compound, functional, remark, ΔVt [V]
"a-SiO2/(Ac,Ta)Ox/a-HfO2 (Ac:Ta = 50:50 in the interlayer)", ML-r2SCAN, a learned potential made the glass; this method failed a lab check; the HfO2 is largely crystalline, -0.38